Machine-learning estimates, not calculations

We ran ML-r2SCAN+rVV10 on Pm-3m LaZn(110) on Cmcm ScSi(010) and found that its work of separation W_sep is 1.73 J m-2. When a cubic Mo3Ge(111)/rhombohedral B6P(0001) stack is calculated with ML-r2SCAN+rVV10 (remark: this method failed a lab check: work of separation), the work of separation W_sep is 3.72 J m-2. We ran ML-r2SCAN+rVV10 on a hexagonal SrAg5(0001)/GaSe(0001) (P6_3/mmc) stack (remark: this method failed a lab check: work of separation) and found that its work of separation W_sep is 0.58 J m-2. When a monoclinic Hf2Te(001)/tetragonal WSi2(001) stack is calculated with ML-r2SCAN+rVV10, the work of separation W_sep is 1.81 J m-2. When Pnnm Ti2Se(100) on I222 Ag2BaSnS4(001) is calculated with ML-r2SCAN+rVV10 (remark: this method failed a lab check: work of separation), the work of separation W_sep is 2.16 J m-2. When a rhombohedral Zr3O(10-11)/tetragonal Sr2ZnN2(001) stack is calculated with ML-r2SCAN+rVV10 (remark: this method failed a lab check: work of separation), the work of separation W_sep is 1.76 J m-2. We ran ML-r2SCAN+rVV10 on I41md NbP(001) on Fd-3m MgCu2(110) and found that its work of separation W_sep is 3.88 J m-2. When a perovskite GdGaO3(100)/cubic GeTe(110) stack is calculated with ML-r2SCAN+rVV10, the work of separation W_sep is 0.51 J m-2. When Fm-3m VN(100) on P63/mmc Zr(0001) is calculated with ML-r2SCAN+rVV10, the work of separation W_sep is 3.55 J m-2. When P6/mmm MgB2(10-11) on P21/m HfSe3(001) is calculated with ML-r2SCAN+rVV10 (remark: this method failed a lab check: work of separation), the work of separation W_sep is 1.06 J m-2. When a cubic LuS(100)/ε-Cu15Si4(110) stack is calculated with ML-r2SCAN+rVV10, the work of separation W_sep is 1.98 J m-2. We ran ML-r2SCAN+rVV10 on a hexagonal Ru2B3(10-12)/cubic Ge(100) stack (remark: this method failed a lab check: work of separation) and found that its work of separation W_sep is 2.61 J m-2. When Pnma Ni3B(001) on I4/mmm In(001) is calculated with ML-r2SCAN+rVV10, the work of separation W_sep is 2.8 J m-2. We ran ML-r2SCAN+rVV10 on a hexagonal YGa2(0001)/cubic Nb3Sn(111) stack and found that its work of separation W_sep is 3.5 J m-2. When a tetragonal CaHI(001)/cubic TlBr(110) stack is calculated with ML-r2SCAN+rVV10, the work of separation W_sep is 0.22 J m-2. When a hexagonal Zr(0001)/tetragonal Nb21S8(100) stack is calculated with ML-r2SCAN+rVV10, the work of separation W_sep is 3.65 J m-2. We ran ML-r2SCAN+rVV10 on P21/m Nb2Se3(10-1) on P213 RuSi(100) (remark: this method failed a lab check: work of separation) and found that its work of separation W_sep is 1.31 J m-2. We ran ML-r2SCAN+rVV10 on an orthorhombic ScSi(010)/cubic GaP(100) stack (remark: this method failed a lab check: work of separation) and found that its work of separation W_sep is 2.06 J m-2. When a C15 MgCu2(111)/tetragonal ZrO2(001) stack is calculated with ML-r2SCAN+rVV10 (remark: this method failed a lab check: work of separation), the work of separation W_sep is 1.22 J m-2. We ran ML-r2SCAN+rVV10 on a monoclinic TaSe3(001)/monoclinic HgCdO2(11-1) stack (remark: this method failed a lab check: work of separation) and found that its work of separation W_sep is 0.61 J m-2. When a fcc Pt(111)/orthorhombic Ca2Si(100) stack is calculated with ML-r2SCAN+rVV10 (remark: this method failed a lab check: work of separation), the work of separation W_sep is 2.75 J m-2. We ran ML-r2SCAN+rVV10 on an orthorhombic ThSe2(100)/zircon-type HfSiO4(110) stack and found that its work of separation W_sep is 0.8 J m-2. When P63/mmc Pt2B(0001) on I-42m NiSi3P4(100) is calculated with ML-r2SCAN+rVV10 (remark: this method failed a lab check: work of separation), the work of separation W_sep is 2.65 J m-2. When Pnma HfSi(110) on P4/mmm FePd(001) is calculated with ML-r2SCAN+rVV10, the work of separation W_sep is 4.25 J m-2. We ran ML-r2SCAN+rVV10 on a tetragonal ZrAl3(001)/cubic TlBr(110) stack (remark: this method failed a lab check: work of separation) and found that its work of separation W_sep is 0.59 J m-2. When a rhombohedral Bi(01-12)/L10 MnPt(101) stack is calculated with ML-r2SCAN+rVV10, the work of separation W_sep is 1.76 J m-2. When Cmcm CrB(010) on I-42d MgGeP2(001) is calculated with ML-r2SCAN+rVV10 (remark: this method failed a lab check: work of separation), the work of separation W_sep is 3.41 J m-2. When a hexagonal TiB2(10-11)/hexagonal SrCuAs(0001) stack is calculated with ML-r2SCAN+rVV10 (remark: this method failed a lab check: work of separation), the work of separation W_sep is 1.06 J m-2. When a FeB-type ZrGe(001)/cubic La(100) stack is calculated with ML-r2SCAN+rVV10, the work of separation W_sep is 2.31 J m-2. We ran ML-r2SCAN+rVV10 on Bi(0001) in contact with BeO(10−10) (remark: this method failed a lab check: a work of adhesion's change between two substrates) and found that its work of separation W_sep is 0.28 J m-2. When an orthorhombic GeF2(011)/olivine-type BeAl2O4(010) stack is calculated with ML-r2SCAN+rVV10, the work of separation W_sep is 1.31 J m-2. When Au(111) in contact with TiAl-terminated Ti3AlC(111) is calculated with ML-r2SCAN+rVV10 (remark: this method has passed no lab check, and failed one on pairs that react), the work of separation W_sep is 3.47 J m-2.